Note: every value here is a machine-learned estimate of the named method's result; none was calculated or measured. Some random noise has been added.

Next is a single Si vacancy in the first coordination shell of the In_Si substitutional defect in Si2N2O, where estimated HSE06 puts the binding energy (drop in energy from two distant neutral defects to one neutral pair) at 2.9 eV.
For Cd(0001) on B-ended aluminium diboride-type HfB2(0001) with 1/3 ML of B where the two meet (remark: not checked against measurements), the relaxed adhesion energy (work per area to split the interface, minimized over which surface keeps the impurity) at the estimated r2SCAN level of theory is about 0.6 J/m2.
What does estimated HSE06 give for the neutral complex binding energy of the nearest-neighbour pair of an interstitial H atom and an interstitial Fe atom in germanium? about 2.0 eV.
If you need the impurity-modified work of separation for the Co(0001)/BaO(001) (rock salt structure) interface with S at a dose of 1.2e15 cm^-2 (remark: this method failed a lab check: a work of adhesion's change between two substrates), estimated r2SCAN+rVV10 gives 0.7 J/m².
Our estimated r2SCAN estimate of the work of adhesion (energy per area to part the interface into relaxed surfaces, leaving the impurity where the energy is lower) for the Cu(001)/Al2O3(11-20) (corundum structure) interface after the addition of H at 5.6 atoms per nm² (remark: not checked against measurements) is 0.8 J/m².
The estimated r2SCAN result for the dopant segregation energy (best interface site relative to the semiconductor interior, negative if the interface is preferred) of substitutional Bi sitting between the Zr3Cu4Si2 (relaxed from COD 1539121) film and the Si(110) surface (remark: an idealized interface) is about -1.5 eV.
Applied to the nearest-neighbour configuration of C at an interstitial site and Sn substituting for Sr in tetragonal SrTiO3, estimated HSE06 gives the defect binding energy (pair and separate parts all uncharged, positive means bound) as about 2.27 eV.
The estimated r2SCAN data give the energy of segregation (dopant at the optimal interface site minus dopant in the semiconductor) for an extra Zn atom between lattice sites at the SiGe(110) face beneath a layer of Cd (remark: an idealized interface) as -1.5 eV.
For the relaxed work of separation (impurity left on the energetically preferred surface) for Ag(111) in contact with Si2N2O(010) (sinoite structure) across an interface containing N at 9.3 atoms per nm² (remark: not checked against measurements), the estimated r2SCAN value is 0.1 J/m2.
Method: estimated r2SCAN; property: dopant segregation energy (best interface site relative to the semiconductor interior, negative if the interface is preferred); structure: the LaGe (relaxed from COD 7222537)/Si(110) heterointerface hosting B on a host lattice site (remark: an idealized interface); value: -0.6 eV.
